{"formula": "ordered Ti0.5Hf0.5B2", "sg": "Pmmm", "xc": "ML-r2SCAN", "predicted energy band gap [eV]": 0.0}
{"formula": "cubic Na2Se(110)/orthorhombic Bi2TeO6(110) interface", "xc": "ML-r²SCAN+rVV10", "remark": "this method failed a lab check", "work of separation [J/m2]": 1.1}
{"formula": "Rb2La2Te3Se", "sg": "Cmme", "xc": "ML-r²SCAN+rVV10", "mh* [m_e]": 0.9}
{"formula": "Mg2Si9HN13", "sg": "I41/amd", "xc": "ML-r²SCAN, without spin-orbit coupling, averaged at 300 K, over all directions", "average effective mass of holes [m_e]": 2.9}
{"formula": "zinc selenide (ZnSe)", "sg": "P6_3mc", "case": "Pm_{Zn} center, in the growth that favours it most", "xc": "ML-r²SCAN with HSE06 band edges", "remark": "further charges may be stable", "defect formation energy at mid-gap [eV]": 1.2}
{"formula": "amorphous Sr0.72Zn0.28O", "xc": "ML-r²SCAN+rVV10", "remark": "a learned potential made the glass", "volumetric mass density [g cm⁻³]": 4.7}
{"formula": "orthorhombic Ba2ZnAs2(010)/orthorhombic Rh2S3(100) interface", "xc": "ML-r²SCAN+rVV10", "remark": "this method failed a lab check", "work of separation [J/m2]": 1.2}
{"formula": "BaLa3Hf2", "sg": "Pmm2", "xc": "ML-r2SCAN", "enthalpy of formation [eV/atom]": 0.2}
{"formula": "Be3P4", "sg": "C222_1", "xc": "ML-r²SCAN+rVV10", "electron effective mass [m_e]": 0.4}
{"formula": "YHf4N4", "sg": "I4/m", "case": "neutral N vacancy, N-rich", "xc": "ML-r2SCAN", "defect formation energy [eV]": 4.0}
{"formula": "MgTaTiCoF12", "sg": "C2/m", "xc": "ML-HSE06", "predicted energy band gap [eV]": 2.3}
{"formula": "LaH2 on β-Ga2O3(100)", "xc": "ML-r2SCAN", "interfacial energy per unit area (γ_int) [J/m2]": -3.4}
{"formula": "tetragonal HgCdTe2(100) [zincblende (110)]/orthorhombic BaCO3(101), lattice match 2", "xc": "ML-r²SCAN+rVV10 with HSE06 band edges", "valence band offset Ev(film) − Ev(substrate) [eV]": 2.2}
{"formula": "La4Lu2Pd6O21", "sg": "Fd-3m", "xc": "ML-r2SCAN", "εs": 17}
{"formula": "ZrTe3/6H-SiC(0001) interface", "xc": "ML-r2SCAN", "interfacial energy per unit area (γ_int) [J/m2]": 1.5}
{"formula": "Li6Mn2ON2Se (010) surface", "sg": "Pc", "xc": "ML-r2SCAN", "valence band maximum below the vacuum level [eV]": 2.7}
{"formula": "PbTiO3–CaHfxSn1−xO3 (x = 0.25) heterointerface on Sr0.5Ca0.5SnO3(001)", "xc": "an ML model of a dielectric-dependent hybrid with spin–orbit coupling", "remark": "this method failed a lab check", "conduction band offset Ec(second layer) − Ec(first layer) [eV]": 1.4}
{"formula": "Sr2YCu2CoO7", "sg": "Fmmm", "xc": "ML-r²SCAN+U", "electron effective mass [m_e]": 1.1}
{"formula": "CaBi2O4", "sg": "R-3m", "xc": "ML-r2SCAN", "predicted energy band gap [eV]": 2.7}
{"formula": "LaPt2", "sg": "Fd-3m", "xc": "ML-r2SCAN", "enthalpy of formation [eV/atom]": -1.1}
{"formula": "Pm-3m LaPd3(100) on Fddd Sc2S3(001)", "xc": "ML-r²SCAN+rVV10 with HSE06 band edges", "remark": "this method failed a lab check", "Schottky barrier Φn [eV]": 0.3}
{"formula": "tetragonal Sn(110)/X1-La2SiO5(010) interface", "xc": "ML-r²SCAN+rVV10", "remark": "this method failed a lab check", "work of separation [J/m2]": 0.6}
{"formula": "BiAs3O6", "sg": "P2_1/m", "xc": "ML-r²SCAN+rVV10", "remark": "without LO-TO splitting", "highest phonon wavenumber at q = 0 (without LO–TO splitting) [cm^-1]": 767}
{"formula": "TmZrNi2Ge2", "sg": "P-3m1", "xc": "ML-r2SCAN", "plasma energy [eV]": 3.8}
{"formula": "pyrope (Mg3Al2Si3O12)", "case": "Al_{Si} center", "xc": "ML-r²SCAN with HSE06 band edges", "remark": "further charges may be stable", "(0/-1) defect level above the top of the valence band [eV]": 1.6}
{"formula": "aluminum (Al)", "sg": "P6_3/mmc", "case": "dilute limit of Ir doping", "xc": "ML-r2SCAN", "E_sol relative to the pure solute element [eV]": -2.2}
{"formula": "YSF", "sg": "P4/nmm", "case": "Ba on Y's site, in the growth that favours it most", "xc": "ML-r²SCAN with HSE06 band edges", "remark": "further charges may be stable", "defect formation energy at mid-gap [eV]": 1.7}
{"formula": "amorphous Al0.7Sr0.2Ta0.1O1.5", "xc": "ML-HSE06", "remark": "a learned potential made the glass", "predicted energy gap including band tails [eV]": 5.2}
{"formula": "Th3Pd5-type Er3Si5", "xc": "ML-r2SCAN", "intrinsic resistivity at 300 K [μΩ-cm]": 50}
{"formula": "amorphous Hf0.38Sc0.32Ta0.3O1.99", "xc": "ML-r²SCAN+rVV10", "remark": "a learned potential made the glass", "Young's modulus [GPa]": 128}
{"formula": "AlPt2Zn", "sg": "I4/mmm", "xc": "ML-r2SCAN", "enthalpy of formation [eV/atom]": -0.9}
{"formula": "tetragonal Sr4P2O(001)/tetragonal CuInSe2(101)", "xc": "ML-r²SCAN+rVV10 with HSE06 band edges", "valence band offset Ev(film) − Ev(substrate) [eV]": 0.2}